Machine-learning estimates, not calculations

{"compound": "Zr₅Si₃(101̄0) [P6₃/mcm] on a Cu₃NbSe₄(110) [P4̄3m] substrate", "method": "ML-r2SCAN+rVV10", "remark": "this method failed a lab check: work of separation", "work of separation (WoS) [J m-2]": 2.26}
{"compound": "NbRh₃(110) [Pm3̄m] on a FePt(001) [P4/mmm] substrate", "method": "ML-r2SCAN+rVV10", "work of separation (WoS) [J m-2]": 4.93}
{"compound": "HoTe(100) [Fm3̄m] on a Cs(110) [Im3̄m] substrate", "method": "ML-r2SCAN+rVV10", "work of separation (WoS) [J m-2]": 0.42}
{"compound": "LaPd₃(111) [Pm3̄m] on a CsAu(110) [Pm3̄m] substrate", "method": "ML-r2SCAN+rVV10", "remark": "this method failed a lab check: work of separation", "work of separation (WoS) [J m-2]": 1.15}
{"compound": "P4132 Mo3Al2C(100) on P6/mmm YCu5(10-10)", "method": "ML-r2SCAN+rVV10", "work of separation (WoS) [J m-2]": 3.41}
{"compound": "Ho(0001) [P6₃/mmc] on an Ag₃Sn(001) [Pmmn] substrate", "method": "ML-r2SCAN+rVV10", "work of separation (WoS) [J m-2]": 2.53}
{"compound": "CaGeN₂(001) [I4̄2d] on a XeF₂(101) [I4/mmm] substrate", "method": "ML-r2SCAN+rVV10", "work of separation (WoS) [J m-2]": 1.33}
{"compound": "TiSi₂(010) [Cmcm] on a Co₂FeAl(100) [Fm3̄m] substrate", "method": "ML-r2SCAN+rVV10", "work of separation (WoS) [J m-2]": 4.64}
{"compound": "C2/m TiO(20-1) on P4/mmm MnPt(001)", "method": "ML-r2SCAN+rVV10", "work of separation (WoS) [J m-2]": 2.94}
{"compound": "CoSn(202̄1) [P6/mmm] on a Ni₃Ge(100) [Pm3̄m] substrate", "method": "ML-r2SCAN+rVV10", "work of separation (WoS) [J m-2]": 4.09}
{"compound": "RuB₂(001) [Pmmn] on a Ca₄As₂O(001) [I4/mmm] substrate", "method": "ML-r2SCAN+rVV10", "remark": "this method failed a lab check: work of separation", "work of separation (WoS) [J m-2]": 2.68}
{"compound": "Yb(100) [Fm3̄m] on an YH₂(111) [Fm3̄m] substrate", "method": "ML-r2SCAN+rVV10", "work of separation (WoS) [J m-2]": 1.32}
{"compound": "CuTe(001) [Pmmn] on a TiAl₃(101) [I4/mmm] substrate", "method": "ML-r2SCAN+rVV10", "work of separation (WoS) [J m-2]": 1.2}
{"compound": "YSi₂(101) [I4₁/amd] on a Co₂FeAl(110) [Fm3̄m] substrate", "method": "ML-r2SCAN+rVV10", "work of separation (WoS) [J m-2]": 3.25}
{"compound": "PdGe(111) [Pnma] on a MgBr₂(0001) [P3̄m1] substrate", "method": "ML-r2SCAN+rVV10", "remark": "this method failed a lab check: work of separation", "work of separation (WoS) [J m-2]": 0.42}
{"compound": "Zn(0001) [P6₃/mmc] on a W(100) [Im3̄m] substrate", "method": "ML-r2SCAN+rVV10", "work of separation (WoS) [J m-2]": 3.55}
{"compound": "Fm-3m Rh2P(110) on I4/mmm Ba2PbO4(110)", "method": "ML-r2SCAN+rVV10", "remark": "this method failed a lab check: work of separation", "work of separation (WoS) [J m-2]": 1.52}
{"compound": "TaN(112̄0) [P6̄m2] on an Al(110) [Fm3̄m] substrate", "method": "ML-r2SCAN+rVV10", "work of separation (WoS) [J m-2]": 3.48}
{"compound": "RbDyS₂(112̄0) [R3̄m] on a Bi₂O₂Se(101) [I4/mmm] substrate", "method": "ML-r2SCAN+rVV10", "work of separation (WoS) [J m-2]": 0.82}
{"compound": "P-421m BaTe3(101) on Fddd RuAl2(001)", "method": "ML-r2SCAN+rVV10", "work of separation (WoS) [J m-2]": 1.35}
{"compound": "HfB₂(101̄1) [P6/mmm] on a SrTl(100) [Pm3̄m] substrate", "method": "ML-r2SCAN+rVV10", "work of separation (WoS) [J m-2]": 1.92}
{"compound": "ZrRu(111) [Pm3̄m] on a W₂C(010) [Pbcn] substrate", "method": "ML-r2SCAN+rVV10", "work of separation (WoS) [J m-2]": 5.02}
{"compound": "I4/mmm Gd2BiO2(001) on I-42m Cu2ZnGeSe4(101)", "method": "ML-r2SCAN+rVV10", "remark": "this method failed a lab check: work of separation", "work of separation (WoS) [J m-2]": 2.62}
{"compound": "Hf₃AlN(021) [Cmcm] on a TmMg(110) [Pm3̄m] substrate", "method": "ML-r2SCAN+rVV10", "work of separation (WoS) [J m-2]": 2.81}
{"compound": "R-3m PtCoO2(0001) on Fm-3m GeTe(111)", "method": "ML-r2SCAN+rVV10", "remark": "this method failed a lab check: work of separation", "work of separation (WoS) [J m-2]": 3.53}
{"compound": "Hf₃Te₂(001) [I4/mmm] on a CaGeN₂(001) [I4̄2d] substrate", "method": "ML-r2SCAN+rVV10", "remark": "this method failed a lab check: work of separation", "work of separation (WoS) [J m-2]": 0.68}
{"compound": "Cmcm NiB(010) on P63/mmc Re(0001)", "method": "ML-r2SCAN+rVV10", "work of separation (WoS) [J m-2]": 4.14}
{"compound": "YSi(111) [Cmcm] on an In(001) [I4/mmm] substrate", "method": "ML-r2SCAN+rVV10", "work of separation (WoS) [J m-2]": 1.4}
{"compound": "ErMg(100) [Pm3̄m] on a Nb₄AlC₃(0001) [P6₃/mmc] substrate", "method": "ML-r2SCAN+rVV10", "work of separation (WoS) [J m-2]": 3.07}
{"compound": "BaMg₂As₂(0001) [P3̄m1] on a GaP(111)B [F4̄3m] substrate", "method": "ML-r2SCAN+rVV10", "work of separation (WoS) [J m-2]": 1.41}
{"compound": "Sr₃SnO(100) [Pm3̄m] on a Ti₂AlC(0001) [P6₃/mmc] substrate", "method": "ML-r2SCAN+rVV10", "work of separation (WoS) [J m-2]": 2.11}
{"compound": "V(110)/α-silicon nitride-type Si₃N₄(101̄0)", "method": "ML-r2SCAN+rVV10", "remark": "this method failed its lab check", "interfacial cleavage energy [J m-2]": 3.52}